These calculated values have been blurred a little, so none is exact.

Approximate PBE0 predicts the pairing energy (Sr_Hf^2- + Sr_Hf^2- -> (Sr_Hf–Sr_Hf)^4-, positive = bound) for a nearest-neighbor Sr_Hf–Sr_Hf pair in HfO2 (Pca21, No. 29) to be about -0.6 eV.
The approximate hybrid DFT (HSE06) result for the metastable trap depth E_c − E_t (+/2+) of a nearest-neighbor C_O–C_Al pair in sapphire (Al2O3) (remark: a level of C_Al–C_O may be missing) is about 5.12 eV.
Estimated ΔE_seg (GaAs bulk → interface) for Li as an interstitial at the interface of GaAs on Ge(110) (1.46×10¹⁴ per cm²) (approximate hybrid DFT (HSE06)): -0.1 eV.
Approximate r²SCAN (Ansatz, on a learned potential's structure, mesh ang: 36) predicts the grain boundary segregation energy per defect for a Σ27(115) grain boundary in Rh with B at interstitial site 1 to be -1.2 eV.
In approximate PBE0, the pairing energy (O_N^- + Sc_Al^0 -> (O_N–Sc_Al)^-, positive = bound) associated with a nearest-neighbor Sc_Al–O_N pair in AlN is 0.51 eV.
Based on approximate DFT (r2SCAN), the metastable trap level E_t − E_v (-/0) for a nearest-neighbor N_i–Ta_Hf pair in monoclinic HfO2 (remark: Ta_Hf–N_i can rearrange into a lower defect) is estimated at about 3.41 eV.
Applied to a nearest-neighbor W_Hf–Sc_Hf pair in monoclinic HfO2, approximate hybrid DFT (HSE06) gives the trap depth E_c − E_t (+/2+) as about 5.2 eV.
Within approximate DFT (r2SCAN), the 3D migration barrier for interstitial B (B_i) diffusion in bixbyite In2O3 (Ia-3, No. 206, triply positive) comes to about 1.9 eV.
For the VBM of Ge relative to Si0.25Ge0.75 of the interface of Ge on Si0.25Ge0.75(001) (remark: the alloy is an ordered stand-in), approximate hybrid DFT (HSE06) yields about 0.2 eV.
Q: What is the approximate hybrid DFT (HSE06) trap level E_t − E_v (3-/-) for a nearest-neighbor C_Si–C_N pair in beta-Si3N4? A: about 4.81 eV.
For a nearest-neighbor O_C–Ga_Si pair in 4H-SiC (P63mc, No. 186), approximate hybrid DFT (HSE06) gives the trap level E_t − E_v (-/0) as about 2.4 eV.
